Machine-learning estimates, not calculations

When tetragonal Cr5B3(112)/hexagonal Pr(0001) is calculated with ML-predicted r2SCAN+rVV10, the work of separation W_sep is 3.49 J/m2.
When tetragonal HgCdTe2(001) [zincblende (100)]/cubic ScPdSb(110) is calculated with ML-predicted r2SCAN+rVV10, the work of separation W_sep is 1.1 J/m2.
We ran ML-predicted r2SCAN+rVV10 on tetragonal Ga2Te5(100)/cubic ThO2(111) and found that its work of separation W_sep is 0.42 J/m2.
We ran ML-predicted r2SCAN+rVV10 on CuAu(101) deposited on Y2Si2O7(110) (remark: this method failed a lab check: a work of adhesion's change between two substrates) and found that its work of separation W_sep is 0.89 J/m2.
When cubic YB12(111)/cubic K2S(111) is calculated with ML-predicted r2SCAN+rVV10 (remark: this method failed a lab check: work of separation), the work of separation W_sep is 0.47 J/m2.
When cubic Ta(110)/rhombohedral KErS2(10-14) is calculated with ML-predicted r2SCAN+rVV10 (remark: this method failed a lab check: work of separation), the work of separation W_sep is 1.48 J/m2.
When hexagonal ScB2(11-20)/monoclinic Hf2Te(100) is calculated with ML-predicted r2SCAN+rVV10, the work of separation W_sep is 2.46 J/m2.
When cubic Ta3Al2C(110)/cubic SrZrO3(110) is calculated with ML-predicted r2SCAN+rVV10 (remark: this method failed a lab check: work of separation), the work of separation W_sep is 2.2 J/m2.
When tetragonal Ca2ZnN2(001)/cubic YN(100) is calculated with ML-predicted r2SCAN+rVV10, the work of separation W_sep is 2.23 J/m2.
When P4/mmm FePt(001) on R-3m Y2C(0001) is calculated with ML-predicted r2SCAN+rVV10, the work of separation W_sep is 3.48 J/m2.
When Cmcm YSi(001) on P4/mmm PdHg(111) is calculated with ML-predicted r2SCAN+rVV10, the work of separation W_sep is 2.65 J/m2.
We ran ML-predicted r2SCAN+rVV10 on orthorhombic NiB(010)/hexagonal ZrTe(10-10) and found that its work of separation W_sep is 0.84 J/m2.